Values estimated by a neural network for real and hypothetical materials (not simulated directly)

the cerium gold beryllium boride CeAu2BeB5 in Imm2 was studied in ML-r2SCAN, where its estimated band gap equals 0.0 eV. MgThN2 in Pnma was studied in ML-r2SCAN, where its estimated band gap equals 1.4 eV.